Output of a DFT surrogate for known or invented materials (not calculations):

With ML-HSE06, we obtain for the (102) LaZnSbO surface (P4/nmm) (from the bulk band edges) an ionization energy of 3.73 eV.
With ML-HSE06, we obtain for the (010) CsNaMoO$_{4}$·2H$_{2}$O surface (P2$_{1}$2$_{1}$2$_{1}$) (from the bulk band edges) an ionization energy of 7.75 eV.